Surrogate-model predictions

Q: What does estimated r2SCAN+rVV10 give for a Nb(110)/ZrSi₂(021) stack?
A: The interface separation energy is 3.65 J m⁻².

Q: What does estimated r2SCAN+rVV10 give for a ZrSe₃(001)/GdAlO₃(100) stack?
A: The interface separation energy is 0.7 J m⁻².